Estimated by a model fitted to DFT

silicon, Sb on Si's site next to Se on Si's site / ML-HSE06 (remark: shallow levels aren't counted) / +2/+1 level relative to the VBM 0.02 eV
HfZrO4 [Pc], Hf monovacancy as a nearest neighbour of Li substituting for Hf, an ordered alloy / surrogate HSE06 / defect-pair binding energy for Li_Hf(-1) + v_Hf(-1) → Li_Hf–v_Hf(-2) 1.41 eV
4H-SiC, Cr in place of one Si atom paired with a S_C substitution / estimated HSE06 / binding energy (positive if they attract) (Cr_Si(0) + S_C(+2) → Cr_Si–S_C(+2)) 0.75 eV
2H-AlN, Sr on Al's site next to a vacancy of Al / ML-estimated HSE06 (remark: shallow levels aren't counted) / transition level above valence band (+1/0) 1.21 eV
Sc2O3, S_O with a neighbouring V_O carrying total charge +2, bixbyite / ML-estimated r2SCAN / rate-limiting migration barrier 2.06 eV
theta-Al2O3 [C2/m], silicon atom occupying an aluminum site paired with a Si_O substitution / ML-predicted HSE06 (remark: shallow levels aren't counted) / ε(0/-1) referenced to the valence band edge 4.41 eV
ZrO2, +1 state of mobile interstitial Fe, monoclinic / ML-estimated HSE06 / kinetic barrier to long-range diffusion 2.7 eV
α-quartz SiO2, substitutional Sr on the Si sublattice beside Ga on the Si site / ML-predicted HSE06 / binding energy of the complex formed via Ga_Si(0) + Sr_Si(0) → Ga_Si–Sr_Si(0) 1.95 eV
m-HfO2, C interstitial with a single Ni interstitial as its nearest neighbour / ML-estimated HSE06 / binding energy for C_i(+4) + Ni_i(+1) → C_i–Ni_i(+5) -0.86 eV
alpha-GaN, Sc on the Ga sublattice and Ca substituting for Ga side by side / ML-HSE06 / energy released by the reaction Ca_Ga(+1) + Sc_Ga(0) → Ca_Ga–Sc_Ga(+1) 0.07 eV
bulk 2H-WSe2, interstitial H next to interstitial Li / ML-estimated HSE06 (remark: shallow levels aren't counted) / transition level above valence band (+2/+1) 0.81 eV
hexagonal La2O3, S occupying one O site next to Sr at a site normally held by La / ML-predicted HSE06 / binding energy (positive if they attract) (S_O(+6) + Sr_La(-1) → S_O–Sr_La(+5)) 1.31 eV
beta-Ga2O3, nearest-neighbor pair of interstitial beryllium and substitutional iron on the gallium sublattice / ML-predicted HSE06 (remark: shallow levels aren't counted) / transition level for +2/+1 relative to the VBM 2.47 eV
alpha-quartz GeO2 [P3121], single Y atom replacing Ge and one S atom in place of a host O atom on neighbouring sites / ML-HSE06 / association energy for S_O(0) + Y_Ge(-1) → S_O–Y_Ge(-1) 0.25 eV
h-BN, complex of substitutional Zr on the B sublattice and interstitial Be / estimated HSE06 (remark: shallow levels aren't counted) / thermodynamic +1/-1 level above the valence band 4.61 eV
germanium, complex of a Cl_i interstitial and a lithium interstitial / ML-predicted HSE06 / association energy for Cl_i(0) + Li_i(+1) + e⁻ → Cl_i–Li_i(0) 0.46 eV